Surrogate-model predictions

| crystal | theory | remark | work of separation per unit area [J/m²] |
|---|---|---|---|
| CsCl-type ErMg(110)/cubic Li2AgSb(110) interface | estimated r²SCAN+rVV10 | this method failed a lab check: work of separation | 1.67 |